Values estimated by a neural network for materials that may not exist (not simulated directly):

Formula	Method	Remark	Electron barrier height [eV]
cubic C(111) contacted by NiSi(001)	ML-r²SCAN+rVV10 with HSE06 band edges	this method failed a lab check	4.35
Mg₂Si(111) contacted by CoB(210)	ML-r²SCAN+rVV10 with HSE06 band edges	this method failed a lab check	0.07
ZnTe(110) contacted by TaS₂(0001), lattice match 2	ML-r²SCAN+rVV10 with HSE06 band edges	this method failed a lab check	2.05
CaZrO₃(010) contacted by Pd₃Sn(110)	ML-r²SCAN+rVV10 with HSE06 band edges	this method failed a lab check	2.60
CaMg₂Sb₂(0001) contacted by ZrSi₂(010)	ML-r²SCAN+rVV10 with HSE06 band edges	this method failed a lab check	0.49
CuFeO₂(011̄2) contacted by TbZn(110)	ML-r²SCAN+rVV10 with HSE06 band edges	this method failed a lab check; 4f levels left out	0.72
Y₃TaO₇(110) contacted by WSi₂(101)	ML-r²SCAN+rVV10 with HSE06 band edges	this method failed a lab check	1.06
SnO₂(101) contacted by Mo₅Si₃(110)	ML-r²SCAN+rVV10 with HSE06 band edges	this method failed a lab check	-0.19